A fitted model's guesses for materials that may not exist

With ML-HSE06 hybrid DFT, we obtain for triclinic CsK$_2$RbAg$_2$P$_2$ (P-1) a high-frequency dielectric constant of 5.77.
With ML-r2SCAN+rVV10, we obtain for Pd(111) on a TiB(101) (FeB structure) substrate (remark: this method failed a lab check) a separation work of 4.46 J/m^2.
With ML-r2SCAN+U, we obtain for a (0 1 0) slab of orthorhombic Cr$_2$BaTeO$_8$ (Cmmm) (from the bulk band edges) a VBM depth below vacuum of 4.61 eV.
With ML-HSE06 hybrid DFT, we obtain for an antimony self-interstitial ($\mathrm{Sb_{i}}$) in monoclinic thallium aluminum antimonide TlAl$_2$Sb$_3$ (Cc) (remark: further charges may be stable) an E(0/-) - E$_{VBM}$ of 0.61 eV.
Calculations on orthorhombic intermetallic TiSrNi$_2$ (Cmcm) with ML-r2SCAN meta-GGA yield a modulus of elasticity in shear of 27.6 GPa.
Calculations on a-B$_2$O$_3$-SiO$_2$-P$_2$O$_5$ (molar ratio 33.6:57.1:9.3) with ML-r2SCAN+rVV10 (remark: a learned potential made the glass) yield an energy of formation of -2.67 eV atom⁻¹.
Calculations on a-N$_6$Si$_{94}$ (density 2.249 g/cm³) with ML-r2SCAN+rVV10 (remark: a learned potential made the glass) yield a modulus of elasticity of 115 GPa.
With ML-HSE06 with spin–orbit coupling, we obtain for the Cd$_{0.5}$Zn$_{0.5}$Se–In$_{0.4375}$Al$_{0.5}$Ga$_{0.0625}$As$_{0.75}$P$_{0.25}$ heterointerface grown on InP(001) (remark: this method failed a lab check) a barrier height for electrons going from Zn$_{0.5}$Cd$_{0.5}$Se to In$_{0.4375}$Al$_{0.5}$Ga$_{0.0625}$As$_{0.75}$P$_{0.25}$ of 0.42 eV.
Calculations on triclinic Ca$_2$Al$_2$B$_4$O$_{11}$ (P-1) with ML-r2SCAN meta-GGA yield an ion-clamped dielectric constant (r²SCAN) of 2.88.
With ML-r2SCAN meta-GGA, we obtain for a-Se$_{78}$As$_{13}$Sn$_9$ (remark: a learned potential made the glass) a zero-frequency dielectric constant of 10.6.
Calculations on TaN(11-20) [P-62m]/cubic Na$_2$O(111) with ML-r2SCAN+rVV10 with HSE06 band edges (remark: this method failed a lab check) yield an n-type Schottky barrier of 2.72 eV.
Calculations on the (100) surface of VIr20Al2B6 (Fm-3m) with ML-RPBE yield a RPBE adsorption energy of H of -0.57 eV.